Machine-learning estimates, not calculations

[estimated HSE06] monoclinic HfO2, first-neighbour pair formed by Ti occupying one Hf site and Ag occupying one Hf site: fixed-charge binding energy (q = +1) = 0.28 eV